Estimates, from a fitted model

# ML-estimated polycrystalline bulk modulus [gigapascals]; ML-estimated heat conductivity [W/(m K)]; ML-estimated Debye temperature θ_D [K]; ML-estimated CTE [ppm/K]
InP0.9Bi0.1: 67 8 270 5.0
As2O7Sn: 66 8 410 5.0
SnZn: 54 64 200 22.5
Hf4Pt: 138 5.9 220 8.1
Mg0.47SiFe1.53O4 (space group Fd-3m): 193 3.8 650 6.9
EuMg3: 29.1 18 260 22.6
Se3Y2: 55 2.6 250 10.0
PNi2Te2: 46.0 16 210 13.8
Fe3H6LaO15Sc4: 128 3.6 510 9.0
CGeRu2: 217 20 380 8.4
BLa2: 43.6 10 210 8.2
IrMnTaZn (space group F-43m): 207 18 300 10.1
Cr2EuSi2: 73 6.0 370 13.5
CaMnH9 (space group P63/mmc): 34.8 2.9 520 20.0
Br5CsIP: 9.7 0.54 110 36.1
Rb2Al2Sb2O7: 41.7 1.7 280 14.5
BH7Sr2: 32.0 2.6 380 19.2
Bi2O9Se2: 67 1.5 280 12.2
BrH4NS6Sb4: 21.3 1.0 190 21.8
NiO3Tb: 183 3.3 460 11.5
LaO5Zn3: 132 3.9 400 11.4
Fe3GeMgSi: 145 3.1 450 13.1
Ir0.7C0.3: 328 23 330 6.1
BrFSn: 22.2 0.8 150 28.0
NdMnAsO0.96F0.04: 75 4.6 290 12.6
Ca2HfO18P4Zr2: 103 3.6 520 4.9
Ag3Br12Fe2Na3: 21.4 0.61 140 26.1
CdGa6S12Zn2: 51 2.8 310 8.2
Zn(CO)2: 61 3.4 370 11.1
Al6FeGa3Sb10: 55 4.4 260 7.4
Ti3Sn0.5Ge0.5C2: 169 29 650 9.0
Zr3GeC2: 177 27 560 7.5